Surrogate-model predictions

At the surrogate r2SCAN level, substitutional W on the Ti sublattice diffusing with a Ti vacancy in TiC (rock-salt) shows a hopping barrier for long-range diffusion of 5.64 eV. According to estimated HSE06, interstitial N diffusion in Y2O3 (Ia-3) (bixbyite, charge -1) has a kinetic barrier to long-range diffusion of 1.75 eV. At the surrogate HSE06 level, Se migration by the vacancy mechanism in MgO (Fm-3m) (rock-salt, on O's site, paired with a vacancy of O, charge -2) shows a migration energy of 5.21 eV. According to ML-estimated r2SCAN, Si substituting S and migrating via a S vacancy in charge state -2 in ZnS (zinc-blende) has a migration barrier of 2.79 eV. At the estimated r2SCAN level, W_Si bound to a nearest-neighbour Si vacancy carrying total charge -1 in 3C-SiC shows a rate-limiting migration barrier of 4.08 eV. According to estimated r2SCAN, Mn interstitial carrying total charge 0 in rhombohedral YOF has a migration barrier of 1.74 eV. At the surrogate r2SCAN level, the +2 state of interstitially diffusing C in zinc-blende ZnTe shows a diffusion barrier of 0.7 eV. According to ML-predicted HSE06, Mn on Al moving with a neighbouring V_Al, q = -4 in Al2O3 (C2/m) (θ-phase) has a migration enthalpy of 2.52 eV. According to estimated HSE06, the Sb interstitial, q = -1 in CaF2 (fluorite-type) has a hopping barrier for long-range diffusion of 0.75 eV. According to surrogate r2SCAN, vacancy-mediated N_F (V_F partner) in charge state -1 in YF3 (Pnma) (orthorhombic) has a long-range migration barrier of 0.88 eV. According to surrogate r2SCAN, the Nb_Ga-V_Ga pair carrying total charge -1 in GaP (F-43m) (zinc-blende) has an energy barrier for diffusion (excluding formation) of 2.17 eV. According to ML-r2SCAN, mobile interstitial Si in the +4 charge state in Cu2O (Pn-3m) (cuprite) has a long-range migration barrier of 1.05 eV. According to estimated r2SCAN, interstitial Be, q = 0 in InGaAs2 (ordered zinc-blende) has a migration barrier of 0.86 eV. According to estimated r2SCAN, H_i with charge -1 in GeO2 (P3121) (α-quartz) has a migration barrier of 0.67 eV. At the estimated HSE06 level, Al interstitial with charge +1 in anatase TiO2 shows a migration energy of 1.14 eV. According to ML-predicted HSE06, interstitial Mn diffusion in CdTe (F-43m) (zinc-blende, charge 0) has a rate-limiting migration barrier of 0.58 eV. According to estimated r2SCAN, the Nb interstitial in charge state 0 in wurtzite BeO has a long-range migration barrier of 1.8 eV. According to estimated HSE06, mobile interstitial Ni carrying total charge 0 in rhombohedral LaAlO3 has a long-range migration barrier of 1.26 eV. According to estimated HSE06, Ga(Al) diffusing via V(Al) carrying total charge -3 in AlAs (zinc-blende) has a migration energy of 2 eV. According to ML-r²SCAN, vanadium hopping between interstitial positions in β-silicon nitride (singly positive) has a migration barrier of 0.63 eV. According to ML-HSE06, I(O) diffusing via V(O) carrying total charge +1 in In2O3 (bixbyite) has a migration barrier of 3.06 eV. According to ML-estimated r2SCAN, Au hopping via vacancies in Rh (Fm-3m) (fcc, on Rh's site, paired with a vacancy of Rh) has a hopping barrier for long-range diffusion of 1.82 eV. According to ML-r2SCAN, Se hopping via vacancies in HfO2 (Pca21) (polar orthorhombic, on O's site, paired with a vacancy of O, charge 0) has a rate-limiting migration barrier of 2.85 eV. According to estimated HSE06, interstitial He in charge state 0 in Ga2O3 (β-phase) has a migration barrier of 0.54 eV. At the ML-estimated HSE06 level, interstitial Hf diffusion in ZnSe (F-43m) (zinc-blende, charge +1) shows a migration barrier of 1.52 eV. At the ML-estimated r2SCAN level, vacancy-mediated K_Ge (V_Ge partner) in the +1 charge state in Ge (diamond-cubic) shows a migration enthalpy of 2.01 eV. At the ML-estimated r2SCAN level, Hf in interstitial configuration in charge state 0 in BAs (zinc-blende) shows a kinetic barrier to long-range diffusion of 2.63 eV. According to ML-predicted r2SCAN, S(i) in charge state 0 in Hf0.5Zr0.5O2 in hafnia's polar orthorhombic form, with Hf and Zr in alternate (001) planes has a migration barrier of 0.87 eV. According to surrogate r2SCAN, the Nb interstitial [+3] in tetragonal SrTiO3 has a diffusion barrier of 2.09 eV. According to surrogate HSE06, the interstitial Co atom in charge state +3 in zinc-blende GaAs has a migration enthalpy of 0.97 eV. At the ML-estimated r2SCAN level, interstitial N atoms carrying total charge +5 in ZrO2 (P21/c) (monoclinic) shows a rate-limiting migration barrier of 1.66 eV. According to ML-r2SCAN, Cu migration by the interstitial mechanism in GaN (P63mc) (wurtzite, charge +2) has a migration barrier of 0.82 eV.